Machine-learning estimates, not calculations

formula & method & remark & result \\
\hline
InTe(100)/PtGeSe(010) stack & ML-estimated r2SCAN+rVV10 & this method failed a lab check: work of separation & separation work 0.74 J m⁻² \\
WO3(001)/Rb2TeCl6(100) stack & ML-estimated r2SCAN+rVV10 & - & separation work 0.19 J m⁻² \\
I4/m Nb5Se4(100) on Pm-3m TbZn(110) & ML-estimated r2SCAN+rVV10 & - & separation work 1.55 J m⁻² \\
Pm-3m FeNi3(110) on Fm-3m Co2FeAl(110) & ML-estimated r2SCAN+rVV10 & - & separation work 4.22 J m⁻² \\
NdAlO3(0001)/BaCO3(100) stack & ML-estimated r2SCAN+rVV10 & - & separation work 1.08 J m⁻² \\
La(111) on MoC(10−11) & ML-estimated r2SCAN+rVV10 & this method has passed no lab check, and failed one on pairs that react & ideal work of separation (W_sep) 3.03 J m⁻² \\
RuB2(110)/Zr5Te4(100) stack & ML-estimated r2SCAN+rVV10 & - & separation work 1.59 J m⁻² \\
NiB(010)/NdB6(111) stack & ML-estimated r2SCAN+rVV10 & - & separation work 2.13 J m⁻² \\
Fm-3m LaSe(100) on C2/m Ga2O3(100) & ML-estimated r2SCAN+rVV10 & this method failed a lab check: work of separation & separation work 0.88 J m⁻² \\
hexagonal CdSe(10-10)/Ba2ZnSb2(010) stack & ML-estimated r2SCAN+rVV10 & - & separation work 0.63 J m⁻² \\
P63/mmc Ti2GaN(0001) on P-3m1 ZrS2(0001) & ML-estimated r2SCAN+rVV10 & this method failed a lab check: work of separation & separation work 2.68 J m⁻² \\
Fe2B(101)/NbAu2(11-20) stack & ML-estimated r2SCAN+rVV10 & - & separation work 3.8 J m⁻² \\
Fd-3m LiGa(110) on P3121 Te(10-10) & ML-estimated r2SCAN+rVV10 & this method failed a lab check: work of separation & separation work 1.17 J m⁻² \\
CuBSe2(101)/MgTiO3(01-12) stack & ML-estimated r2SCAN+rVV10 & - & separation work 0.71 J m⁻² \\
TiTc(100)/ZnAl2Se4(100) stack & ML-estimated r2SCAN+rVV10 & this method failed a lab check: work of separation & separation work 1.59 J m⁻² \\
Ba3SnO(100)/Cu2ZnGeS4(001) stack & ML-estimated r2SCAN+rVV10 & this method failed a lab check: work of separation & separation work 2.19 J m⁻² \\
P4/mcc NbTe4(110) on P6/mmm YbSi2(10-11) & ML-estimated r2SCAN+rVV10 & - & separation work 0.68 J m⁻² \\
Ti2C(100)/BaAg5(10-10) stack & ML-estimated r2SCAN+rVV10 & - & separation work 2 J m⁻² \\
I4/m Hf5Te4(100) on I4/mmm In(001) & ML-estimated r2SCAN+rVV10 & - & separation work 1.13 J m⁻² \\
Ir3Si(110)/Sr3BiN(110) stack & ML-estimated r2SCAN+rVV10 & this method failed a lab check: work of separation & separation work 2.55 J m⁻² \\
OsP2(101)/LaYO3(100) stack & ML-estimated r2SCAN+rVV10 & - & separation work 1.51 J m⁻² \\
Ir(111) on C49-type TiSi2(111) & ML-estimated r2SCAN+rVV10 & this method has passed no lab check, and failed one on pairs that react & ideal work of separation (W_sep) 4.2 J m⁻² \\
Zr2InN(0001)/ThNi2(10-10) stack & ML-estimated r2SCAN+rVV10 & - & separation work 4.58 J m⁻² \\
TbZn(110)/PbI2(0001) [4H polytype] stack & ML-estimated r2SCAN+rVV10 & this method failed a lab check: work of separation & separation work 1.04 J m⁻² \\